crystal, space group, system, functional, γ_surf [J/m2]
Be6YCl3F12, R-3m, (21-31) slab, ML-r²SCAN, 0.5